Estimated by a model fitted to DFT

diamond cubic Si (Fd-3m, No. 227), Be at an interstitial site complexed with Na at an interstitial site
functional: estimated DFT-HSE06
binding energy (positive if they attract) (Be_i(0) + Na_i(+1) → Be_i–Na_i(+1)): 0.41 eV

monoclinic ZrO2 (P21/c), interstitial F next to interstitial Ni
functional: ML-estimated DFT-HSE06
binding energy (positive if they attract) (F_i(-1) + Ni_i(+1) → F_i–Ni_i(0)): 0.54 eV

monoclinic HfO2 (P21/c), B on Hf's site next to interstitial F
functional: estimated DFT-HSE06
binding energy (positive if they attract) (B_Hf(-2) + F_i(-1) → B_Hf–F_i(-3)): 0.15 eV

antiferrodistortive SrTiO<sub>3</sub>, Fe on the Ti site complexed with Sn on the Sr site
functional: ML-DFT-HSE06
binding energy (positive if they attract) (Fe_Ti(+1) + Sn_Sr(+2) + h⁺ → Fe_Ti–Sn_Sr(+4)): -0.01 eV

4H-SiC (P6<sub>3</sub>mc, No. 186), Ag on the C site complexed with B on the C site
functional: estimated DFT-HSE06
binding energy (positive if they attract) (Ag_C(+1) + B_C(-1) → Ag_C–B_C(0)): 1.27 eV

periclase (MgO), Na on the Mg site complexed with S on the O site
functional: surrogate DFT-HSE06
binding energy (positive if they attract) (Fermi level at the conduction band's bottom): 0.05 eV

hexagonal La2O3 (P-3m1), C on La's site next to F on O's site
functional: surrogate DFT-HSE06
binding energy (positive if they attract) (C_La(-5) + F_O(+1) → C_La–F_O(-4)): 1.27 eV

cubic ZnS, C on the S site complexed with O at an interstitial site
functional: ML-DFT-HSE06
binding energy (positive if they attract) (C_S(+2) + O_i(0) → C_S–O_i(+2)): 1.91 eV

zinc-blende InP (F-43m), Al on In's site next to Be on In's site
functional: ML-estimated DFT-HSE06
binding energy (positive if they attract) (Al_In(0) + Be_In(-1) → Al_In–Be_In(-1)): -0.06 eV

rhombohedral LaAlO<sub>3</sub>, Sc on the La site complexed with Si on the O site
functional: surrogate DFT-HSE06
binding energy (positive if they attract) (Sc_La(0) + Si_O(+6) → Sc_La–Si_O(+6)): 1.03 eV

wurtzite GaN (P63mc), Ti on Ga's site next to W on Ga's site
functional: ML-predicted DFT-HSE06
binding energy (positive if they attract) (Ti_Ga(0) + W_Ga(0) → Ti_Ga–W_Ga(0)): 0.46 eV

cubic BAs, As on the B site complexed with Ni on the B site
functional: estimated DFT-HSE06
binding energy (positive if they attract) (As_B(0) + Ni_B(-1) → As_B–Ni_B(-1)): 0.24 eV

BN (F-43m, No. 216), Ag on the B site complexed with F on the N site
functional: estimated DFT-HSE06
binding energy (positive if they attract) (Ag_B(-2) + F_N(+1) → Ag_B–F_N(-1)): 3.85 eV

alpha-Al<sub>2</sub>O<sub>3</sub>, Si on the Al site complexed with C at an interstitial site
functional: surrogate DFT-HSE06
binding energy (positive if they attract) (Si_Al(+1) + C_i(+4) → Si_Al–C_i(+5)): -1.52 eV

InGaZnO4 (P2/m), Mn on Zn's site next to N on O's site, an ordered alloy
functional: ML-predicted DFT-HSE06
binding energy (positive if they attract) (Mn_Zn(0) + N_O(+4) → Mn_Zn–N_O(+4)): 0.32 eV

Cu2O (Pn-3m), Hf on Cu's site next to interstitial H
functional: ML-estimated DFT-HSE06
binding energy (positive if they attract) (Hf_Cu(+1) + H_i(+1) → Hf_Cu–H_i(+2)): -0.38 eV